Surrogate-model predictions (not simulated directly)

orthorhombic RbTcO<sub>4</sub> in #60 by ML-r2SCAN shifted to the HSE06 gap → 589 nm absorption coefficient due to k-conserving transitions 0.0 per μm
orthorhombic SnMn<sub>2</sub>O<sub>6</sub> in #61 by ML-r2SCAN+rVV10 shifted to the HSE06 gap → 589 nm absorption coefficient due to k-conserving transitions 0.0 per μm
monoclinic K<sub>3</sub>Mg<sub>2</sub>UO<sub>6</sub> in #12 by ML-r2SCAN+U shifted to the HSE06 gap → 589 nm absorption coefficient due to k-conserving transitions 0.0 per μm
MgZnGe2As4 in I-4 by ML-r2SCAN shifted to the HSE06 gap → 589 nm absorption coefficient due to k-conserving transitions 9.3 per μm
monoclinic RbAuI<sub>2</sub>Br in #12 by ML-r2SCAN+rVV10 shifted to the HSE06 gap → 589 nm absorption coefficient due to k-conserving transitions 31.2 per μm
monoclinic WAs<sub>2</sub>Te<sub>2</sub>O<sub>10</sub> in #15 by ML-r2SCAN+rVV10 shifted to the HSE06 gap → 589 nm absorption coefficient due to k-conserving transitions 0.0 per μm
glaserite K<sub>3</sub>Na(SO<sub>4</sub>)<sub>2</sub> by ML-r2SCAN shifted to the HSE06 gap → 589 nm absorption coefficient due to k-conserving transitions 0.0 per μm
Cs2GeTe2Se in Cmc21 by ML-r2SCAN+rVV10 shifted to the HSE06 gap → 589 nm absorption coefficient due to k-conserving transitions 1.4 per μm
monoclinic BaZr(PO<sub>4</sub>)<sub>2</sub> in #12 by ML-r2SCAN shifted to the HSE06 gap → 589 nm absorption coefficient due to k-conserving transitions 0.0 per μm
tetragonal Fr<sub>4</sub>LiI<sub>5</sub> in #79 by ML-r2SCAN+rVV10 shifted to the HSE06 gap → 589 nm absorption coefficient due to k-conserving transitions 0.0 per μm
trigonal Si<sub>2</sub>TeF<sub>6</sub> in #164 by ML-r2SCAN shifted to the HSE06 gap → 589 nm absorption coefficient due to k-conserving transitions 0.0 per μm
monoclinic Rb<sub>2</sub>VBr<sub>6</sub> in #12 by ML-r2SCAN+U+rVV10 shifted to the HSE06 gap → 589 nm absorption coefficient due to k-conserving transitions 13.0 per μm
rhombohedral Cu<sub>2</sub>TcBr<sub>6</sub> in #148 by ML-r2SCAN+rVV10 shifted to the HSE06 gap → 589 nm absorption coefficient due to k-conserving transitions 27.1 per μm
Pd(AsO4)(OH) in P-1 by ML-r2SCAN shifted to the HSE06 gap → 589 nm absorption coefficient due to k-conserving transitions 0.0 per μm
TlPaO3 in Pm-3m by ML-r2SCAN+rVV10 shifted to the HSE06 gap → 589 nm absorption coefficient due to k-conserving transitions 0.0 per μm
Ca2PAt in I-42d by ML-r2SCAN+rVV10 shifted to the HSE06 gap → 589 nm absorption coefficient due to k-conserving transitions 0.0 per μm